Predictions of a model fitted to DFT for materials that may not exist (not calculations):

With ML-HSE06 + SOC, we obtain for In0.125Al0.875N/Al0.25Ga0.75N on AlN(0001) (remark: this method failed a lab check) a barrier height for electrons going from the first layer to the second layer of -0.28 eV.
Calculations on GaAs/In₀.₂₅Al₀.₄₃₇₅Ga₀.₃₁₂₅As₀.₈₁₂₅P₀.₁₈₇₅, strained to InP (001) with ML-HSE06 + SOC (remark: this method failed a lab check) yield a barrier height for electrons going from the first layer to the second layer of 0.37 eV.
Calculations on GaSb/Al₀.₃₁₂₅Ga₀.₆₈₇₅As₀.₈₇₅P₀.₁₂₅, strained to GaAs (001) with ML-HSE06 + SOC (remark: this method failed a lab check) yield a barrier height for electrons going from the first layer to the second layer of 0.11 eV.
With ML-HSE06 + SOC, we obtain for In₀.₅Al₀.₅As₀.₈₁₂₅Sb₀.₁₈₇₅/In₀.₁₈₇₅Al₀.₈₁₂₅As₀.₇₅Sb₀.₂₅, strained to AlAs₀.₇₅Sb₀.₂₅ (001) (remark: this method failed a lab check) a barrier height for electrons going from the first layer to the second layer of 0.28 eV.
Calculations on In0.4375Al0.125Ga0.4375As/In0.8125Ga0.1875As0.0625P0.9375 on GaAs(001) with ML-HSE06 + SOC (remark: this method failed a lab check) yield a barrier height for electrons going from the first layer to the second layer of 0.09 eV.
Calculations on Si0.25Ge0.75/Si0.40625Ge0.59375 on GaAs(110) with ML-HSE06 + SOC (remark: this method failed a lab check) yield a barrier height for electrons going from the first layer to the second layer of -0.07 eV.
Calculations on Al0.4375Ga0.5625As/In0.1875Al0.3125Ga0.5As on Zn0.5625Cd0.4375Te(001) with ML-HSE06 + SOC (remark: this method failed a lab check) yield a barrier height for electrons going from the first layer to the second layer of -0.12 eV.
Calculations on GaAs0.6875P0.3125/MgS0.6875Se0.3125 on GaAs0.375P0.625(001) with ML-HSE06 + SOC (remark: this method failed a lab check) yield a barrier height for electrons going from the first layer to the second layer of 0.06 eV.
With ML-HSE06 + SOC, we obtain for AlAs0.125Sb0.875/In0.1875Al0.8125As0.3125Sb0.6875 on GaSb(001) (remark: this method failed a lab check) a barrier height for electrons going from the first layer to the second layer of -0.04 eV.
With ML-HSE06 + SOC, we obtain for In0.3125Al0.6875P/GaAs on GaAs(110) (remark: this method failed a lab check) a barrier height for electrons going from the first layer to the second layer of -0.05 eV.
Calculations on GaAs₀.₁₂₅P₀.₆₂₅Sb₀.₂₅/AlP₁₋ₓSbₓ (x = 0.0625), strained to AlP (001) with ML-HSE06 + SOC (remark: this method failed a lab check) yield a barrier height for electrons going from the first layer to the second layer of -0.49 eV.
With ML-HSE06 + SOC, we obtain for Zn₀.₁₂₅Mg₀.₈₇₅S₀.₇₅Te₀.₂₅/AlAs₁₋ₓSbₓ (x = 0.875), strained to InAs (110) (remark: this method failed a lab check) a barrier height for electrons going from the first layer to the second layer of 0.51 eV.
Calculations on InₓAl₁₋ₓAs (x = 0.3125)/In₀.₃₇₅Ga₀.₆₂₅As₀.₁₂₅P₀.₈₇₅, strained to GaAs (001) with ML-HSE06 + SOC (remark: this method failed a lab check) yield a barrier height for electrons going from the first layer to the second layer of -0.07 eV.
Calculations on InₓGa₁₋ₓAs (x = 0.5625)/AlAs₁₋ₓSbₓ (x = 0.5625), strained to InAs₀.₉₃₇₅P₀.₀₆₂₅ (001) with ML-HSE06 + SOC (remark: this method failed a lab check) yield a barrier height for electrons going from the first layer to the second layer of 1.02 eV.
With ML-HSE06 + SOC, we obtain for GaAs/In₀.₀₆₂₅Al₀.₉₃₇₅As₀.₃₁₂₅P₀.₆₈₇₅, strained to Ge (110) (remark: this method failed a lab check) a barrier height for electrons going from the first layer to the second layer of -0.06 eV.
Calculations on ZnS₁₋ₓTeₓ (x = 0.125)/ZnS₁₋ₓSeₓ (x = 0.5625), strained to GaAs₀.₅₆₂₅P₀.₄₃₇₅ (001) with ML-HSE06 + SOC (remark: this method failed a lab check) yield a barrier height for electrons going from the first layer to the second layer of -0.03 eV.
Calculations on Si0.46875Ge0.53125/Si0.84375Ge0.15625 on Si(001) with ML-HSE06 + SOC (remark: this method failed a lab check) yield a barrier height for electrons going from the first layer to the second layer of -0.14 eV.
Calculations on Si₁₋ₓGeₓ (x = 0.25)/Si₁₋ₓGeₓ (x = 0.625), strained to Si₀.₃₇₅Ge₀.₆₂₅ (001) with ML-HSE06 + SOC (remark: this method failed a lab check) yield a barrier height for electrons going from the first layer to the second layer of 0.37 eV.
Calculations on InₓGa₁₋ₓSb (x = 0.625)/AlSb, strained to InAs (110) with ML-HSE06 + SOC (remark: this method failed a lab check) yield a barrier height for electrons going from the first layer to the second layer of 0.49 eV.
Calculations on Al₀.₈₇₅Ga₀.₁₂₅As₀.₅₆₂₅P₀.₄₃₇₅/HgₓZn₁₋ₓS (x = 0.4375), strained to GaAs (001) with ML-HSE06 + SOC (remark: this method failed a lab check) yield a barrier height for electrons going from the first layer to the second layer of -0.76 eV.
With ML-HSE06 + SOC, we obtain for In₀.₁₂₅Al₀.₇₅Ga₀.₁₂₅N/InₓGa₁₋ₓN (x = 0.1875), strained to In₀.₀₆₂₅Al₀.₉₃₇₅N (0001) (remark: this method failed a lab check) a barrier height for electrons going from the first layer to the second layer of -1.01 eV.
Calculations on In0.25Ga0.75As0.3125P0.6875/AlAs0.8125P0.1875 on Al0.1875Ga0.8125P(001) with ML-HSE06 + SOC (remark: this method failed a lab check) yield a barrier height for electrons going from the first layer to the second layer of -0.45 eV.
With ML-HSE06 + SOC, we obtain for In₀.₀₆₂₅Al₀.₉₃₇₅As₀.₃₁₂₅Sb₀.₆₈₇₅/GaSb, strained to In₀.₆₂₅Al₀.₃₇₅As (001) (remark: this method failed a lab check) a barrier height for electrons going from the first layer to the second layer of -0.02 eV.
Calculations on In₀.₅₆₂₅Al₀.₁₈₇₅Ga₀.₂₅As/InₓAl₁₋ₓP (x = 0.8125), strained to InAs₀.₇₅P₀.₂₅ (001) with ML-HSE06 + SOC (remark: this method failed a lab check) yield a barrier height for electrons going from the first layer to the second layer of 0.42 eV.